Surrogate-model predictions

{"compound": "tetragonal BaWO4(001) with a cubic YP(100) overlayer", "method": "ML-estimated r²SCAN+rVV10", "remark": "this method failed a lab check: work of separation", "work of separation per unit area [J/m2]": 1.02}
{"compound": "fcc Co(110) with a cubic FeNi3(100) overlayer", "method": "ML-estimated r²SCAN+rVV10", "work of separation per unit area [J/m2]": 4.65}
{"compound": "Fm-3m La(111) on R-3c Ga2O3(0001)", "method": "ML-estimated r²SCAN+rVV10", "remark": "this method failed a lab check: work of separation", "work of separation per unit area [J/m2]": 2.6}
{"compound": "cubic MgSe2(100) with a tetragonal MnGa(001) overlayer", "method": "ML-estimated r²SCAN+rVV10", "remark": "this method failed a lab check: work of separation", "work of separation per unit area [J/m2]": 2.27}
{"compound": "orthorhombic IrSi(010) with a cubic LiZn(111) overlayer", "method": "ML-estimated r²SCAN+rVV10", "work of separation per unit area [J/m2]": 2.5}
{"compound": "orthorhombic ScGe2(021) with an orthorhombic YGe3(010) overlayer", "method": "ML-estimated r²SCAN+rVV10", "work of separation per unit area [J/m2]": 2.17}
{"compound": "P63/mmc Ti(0001) on R-3 CaPtF6(11-20)", "method": "ML-estimated r²SCAN+rVV10", "remark": "this method failed a lab check: work of separation", "work of separation per unit area [J/m2]": 6.76}
{"compound": "orthorhombic InSbS3(001) with an orthorhombic Ru5Si3(100) overlayer", "method": "ML-estimated r²SCAN+rVV10", "remark": "this method failed a lab check: work of separation", "work of separation per unit area [J/m2]": 2.9}
{"compound": "Pt3Sn(111) on GeO2(0001) (quartz structure)", "method": "ML-estimated r²SCAN+rVV10", "remark": "this method failed a lab check: a work of adhesion's change between two substrates", "interface separation energy [J/m2]": 0.5}
{"compound": "cubic HoTl(111) with a Td-WTe2(001) overlayer", "method": "ML-estimated r²SCAN+rVV10", "work of separation per unit area [J/m2]": 1.07}
{"compound": "Fe(110)/PtSi(111)", "method": "ML-estimated r²SCAN+rVV10", "remark": "this method has passed no lab check, and failed one on pairs that react", "interface separation energy [J/m2]": 3.5}
{"compound": "trigonal GeO2(10-10) with a tetragonal Fe2B(211) overlayer", "method": "ML-estimated r²SCAN+rVV10", "remark": "this method failed a lab check: work of separation", "work of separation per unit area [J/m2]": 2.65}
{"compound": "hexagonal Sr(0001) with a cubic YB12(100) overlayer", "method": "ML-estimated r²SCAN+rVV10", "work of separation per unit area [J/m2]": 2.26}
{"compound": "monoclinic Ba2ZnO3(001) with a fcc Ag(111) overlayer", "method": "ML-estimated r²SCAN+rVV10", "remark": "this method failed a lab check: work of separation", "work of separation per unit area [J/m2]": 0.8}
{"compound": "rhombohedral PdCoO2(01-12) with a hexagonal FeSn(20-21) overlayer", "method": "ML-estimated r²SCAN+rVV10", "work of separation per unit area [J/m2]": 1.93}
{"compound": "tetragonal Ni2B(101) with a B20 PdGa(100) overlayer", "method": "ML-estimated r²SCAN+rVV10", "work of separation per unit area [J/m2]": 3.16}
{"compound": "P6/mmm YSi2(10-10) on P63/mmc NiSb(10-11)", "method": "ML-estimated r²SCAN+rVV10", "work of separation per unit area [J/m2]": 2.66}
{"compound": "Fm-3m ZrB12(110) on Fm-3m CsH(110)", "method": "ML-estimated r²SCAN+rVV10", "remark": "this method failed a lab check: work of separation", "work of separation per unit area [J/m2]": 0.97}
{"compound": "R-3c Ga2O3(0001) on R-3m Sb2Te2Se(0001)", "method": "ML-estimated r²SCAN+rVV10", "work of separation per unit area [J/m2]": 0.41}
{"compound": "cubic ZnSe(111)A with a tetragonal Co2B(101) overlayer", "method": "ML-estimated r²SCAN+rVV10", "remark": "this method failed a lab check: work of separation", "work of separation per unit area [J/m2]": 1.36}
{"compound": "tetragonal HfSiS(001) with a hexagonal PdTe(0001) overlayer", "method": "ML-estimated r²SCAN+rVV10", "work of separation per unit area [J/m2]": 0.91}
{"compound": "cubic MgPd(110) with a monoclinic Hf2Te(100) overlayer", "method": "ML-estimated r²SCAN+rVV10", "work of separation per unit area [J/m2]": 1.87}
{"compound": "hexagonal LaZn5(0001) with a rhombohedral NiS(11-20) overlayer", "method": "ML-estimated r²SCAN+rVV10", "work of separation per unit area [J/m2]": 1.95}
{"compound": "C2/m Pt3Si(110) on P4mm PbTiO3(100)", "method": "ML-estimated r²SCAN+rVV10", "remark": "this method failed a lab check: work of separation", "work of separation per unit area [J/m2]": 1.48}
{"compound": "cubic ScAs(100) with a cubic Co2MnGa(110) overlayer", "method": "ML-estimated r²SCAN+rVV10", "work of separation per unit area [J/m2]": 2.3}
{"compound": "cubic BAs(110) with an orthorhombic Co2Si(100) overlayer", "method": "ML-estimated r²SCAN+rVV10", "remark": "this method failed a lab check: work of separation", "work of separation per unit area [J/m2]": 3.16}
{"compound": "rhombohedral BaTiF6(01-12) with a cubic Cs2PbCl6(100) overlayer", "method": "ML-estimated r²SCAN+rVV10", "work of separation per unit area [J/m2]": 0.17}
{"compound": "orthorhombic SrSn(001) with an AlB2-type ThNi2(10-11) overlayer", "method": "ML-estimated r²SCAN+rVV10", "work of separation per unit area [J/m2]": 1.46}
{"compound": "trigonal Pd3P2S8(0001) with a hexagonal BaAg5(0001) overlayer", "method": "ML-estimated r²SCAN+rVV10", "remark": "this method failed a lab check: work of separation", "work of separation per unit area [J/m2]": 0.64}
{"compound": "P63/mmc Tc(10-11) on R-3m PdCoO2(01-12)", "method": "ML-estimated r²SCAN+rVV10", "work of separation per unit area [J/m2]": 3.56}
{"compound": "tetragonal Mo3B2(110) with a tetragonal CuMnAs(100) overlayer", "method": "ML-estimated r²SCAN+rVV10", "work of separation per unit area [J/m2]": 3.66}
{"compound": "orthorhombic Ni3B(011) with a cubic ScS(100) overlayer", "method": "ML-estimated r²SCAN+rVV10", "work of separation per unit area [J/m2]": 2.51}